ML estimates for known or invented materials

| Compound | Space group | Functional | net magnetization [Bohr magnetons per atom] |
|---|---|---|---|
| NaLi2Sr8Cu2Si4Sc2Cl3 | R-3m | ML-r²SCAN+rVV10 | 0.001 |